Rough figures, taken from calculations and perturbed at random

| crystal | space group | system | method | remark | result |
|---|---|---|---|---|---|
| hexagonal La2O3 | - | complex of nitrogen incorporated on the oxygen sublattice and an oxygen monovacancy | approximate HSE06 hybrid DFT | N_O–v_O(+6) has rearranged away from the named sites; N_O–v_O(+6) may not be converged; a level of N_O–v_O may be missing | transition level ε(6+/4+) measured down from the CBM 4.09 eV |
| monoclinic ZrO2 | - | nitrogen incorporated on the oxygen sublattice | approximate HSE06 hybrid DFT | - | transition level ε(5+/4+) measured down from the CBM 4.14 eV |
| 4H-SiC | #186 | complex of beryllium incorporated on the silicon sublattice and scandium incorporated on the silicon sublattice | approximate HSE06 hybrid DFT | Be_Si–Sc_Si(+1) can rearrange into a lower defect; Be_Si–Sc_Si can rearrange into a lower defect | transition level ε(+/0) measured down from the CBM 3.23 eV |
| low quartz (SiO2) | - | complex of carbon incorporated on the silicon sublattice and zirconium incorporated on the silicon sublattice | approximate HSE06 hybrid DFT | - | transition level ε(+/0) measured down from the CBM 6.8 eV |
| beta-Ga2O3 | #12 | complex of carbon incorporated on the oxygen sublattice and a lithium interstitial defect | approximate HSE06 hybrid DFT | the host may rearrange around C_O–Li_i(+3) | transition level ε(3+/+) measured down from the CBM 2.32 eV |
| hexagonal GaN | - | complex of indium incorporated on the gallium sublattice and a hydrogen interstitial defect | approximate HSE06 hybrid DFT | - | transition level ε(+/-) measured down from the CBM 0.57 eV |
| monoclinic HfO2 | #14 | complex of sulfur incorporated on the oxygen sublattice and tungsten incorporated on the hafnium sublattice | approximate HSE06 hybrid DFT | some electrons of S_O–W_Hf(-3) may be the host's own; a level of S_O–W_Hf may be missing | transition level ε(-/3-) measured down from the CBM 0.06 eV |
| argutite (GeO2) | - | complex of arsenic incorporated on the germanium sublattice and fluorine incorporated on the oxygen sublattice | approximate HSE06 hybrid DFT | - | transition level ε(2+/0) measured down from the CBM 0.81 eV |
| sinoite (Si2N2O) | - | nitrogen–silicon divacancy | approximate HSE06 hybrid DFT | v_N–v_Si(-1) can rearrange into a lower defect; v_N–v_Si can rearrange into a lower defect | transition level ε(0/-) measured down from the CBM 4.84 eV |
| HfZrO4 | #7 | complex of fluorine incorporated on the oxygen sublattice and titanium incorporated on the hafnium sublattice, an ordered alloy | approximate HSE06 hybrid DFT | - | transition level ε(+/0) measured down from the CBM 2.27 eV |
| cubic Y2O3 | - | oxygen divacancy | approximate HSE06 hybrid DFT | - | transition level ε(3+/2+) measured down from the CBM 3.06 eV |
| anatase (TiO2) | - | complex of aluminum incorporated on the titanium sublattice and nitrogen incorporated on the oxygen sublattice | approximate HSE06 hybrid DFT | Al_Ti–N_O(+6) may not be converged | transition level ε(6+/4+) measured down from the CBM 1.67 eV |